melt-quenched amorphous Al₀.₇₃Ga₀.₁₂Mg₀.₁₁P₀.₀₄O₁.₄₉ was studied in ML-DFT-r2SCAN (remark: a learned potential made the glass), where its static dielectric constant equals 8.7.
Within ML-DFT-r2SCAN, melt-quenched amorphous Zn₀.₇₆In₀.₁₉W₀.₀₅O₁.₂ (remark: a learned potential made the glass) is found to have a static dielectric constant of 14.4.